{"compound": "PCr2", "space_group": "P63/mmc", "method": "ML-PBEsol+SOC", "electrical resistivity at 300 K [micro-ohm cm]": 84}
{"compound": "tetragonal SrMg3O4", "space_group": "P42/mnm", "method": "ML-DFT (r2SCAN)", "ε_elec from r2SCAN": 3.20}
{"compound": "orthorhombic LiBiPd2Se6", "space_group": "Pbcn", "method": "ML-r2SCAN+rVV10", "shear modulus [GPa]": 20.8}
{"compound": "Y3Ta3N8", "space_group": "P21/c", "method": "ML-DFT (r2SCAN)", "shear modulus [GPa]": 108}
{"compound": "Y3Pd2CuMg3", "space_group": "P-62m", "method": "ML-DFT (r2SCAN)", "K0 [GPa]": 72}
{"compound": "cubic Ba2LuPaO6", "space_group": "Fm-3m", "method": "ML-hybrid DFT (HSE06)", "predicted energy band gap [eV]": 5.33}
{"compound": "crystalline Ni3Ir on amorphous Al2O3", "method": "ML-DFT (r2SCAN)", "remark": "a learned potential made the glass; this method failed a lab check", "eWF [eV]": 4.99}
{"compound": "Nb3Ga on diamond(110)", "method": "ML-r2SCAN with HSE06 band edges", "remark": "this method failed a lab check", "n-type SBH [eV]": 4.33}